README: all listed values are machine-learned estimates of what the stated method would give and should not be cited as calculations or measurements. Some random noise has been added.

In ML-predicted r2SCAN, the relaxed work of separation (impurity left on the energetically preferred surface) associated with RuAl(110) in contact with B-terminated ZrB2(0001) across an interface containing a sheet density of 1.0e15 B atoms per cm² (remark: not checked against measurements) is 3.3 J/m2.
The trap binding energy (last interstitial only, all species neutral, positive if trapped) that ML-predicted HSE06 assigns to the Au interstitial trapped by the vacancy-dopant cluster Ga4V in diamond-cubic Ge (Fd-3m) is about 4.4 eV.
For the binding energy (positive if they attract) (between neutral defects) of a Pt–Fe defect pair (Ptᵢ–Feᵢ) in ceria (ceric oxide) (Fm3̄m), ML-predicted HSE06 yields 0.79 eV.
This section concerns Zr at an interstitial site paired with vanadium at an interstitial site in zincblende SiGe (ordered arrangement of the alloy atoms), whose association energy (neutral pair from neutral constituents, energy released on pairing) in ML-predicted HSE06 is about 1.2 eV.
The table lists the ML-predicted r2SCAN relaxed separation energy per unit area for the interface between Pd(111) and Mo2C(101) containing 0.21 ML of O (remark: not checked against measurements) as 2.49 J/m2.
Method: ML-predicted r²SCAN+rVV10; property: work of separation after relaxation; structure: the interface between Co(0001) and ThO2(111) containing 4.2 atoms/nm² of O (remark: this method failed a lab check: a work of adhesion's change between two substrates); value: 0.9 J/m2.
The predicted relaxed film-substrate work of separation for Nb2O5(111) covered first with F at an areal density of 7.9 nm^-2 and then with Ag(111) (remark: not checked against measurements), using ML-predicted r2SCAN, is 0.90 J/m2.
The relaxed interfacial work of separation for the CuZn(110)/Ni2B(101) interface after the addition of B at a dose of 9.4e14 cm^-2 (remark: this method has passed no lab check, and failed one on pairs that react), according to ML-predicted r²SCAN+rVV10, is 3.0 J/m2.
Modelling the Rh(111)/SrHfO3(001) interface with B at a coverage of 1/3 ML (remark: not checked against measurements) with ML-predicted r2SCAN, one finds that the relaxed work of separation (cost per unit area of detaching the film, with the impurity on the more favourable face) is about 1.5 J/m2.
ML-predicted r2SCAN predicts the relaxed work of separation (cost per unit area of detaching the film, with the impurity on the more favourable face) for an interface holding F at a dose of 1.0e15 cm^-2 between Al(001) and MgB2(10-11) (remark: not checked against measurements) to be 0.6 J/m2.
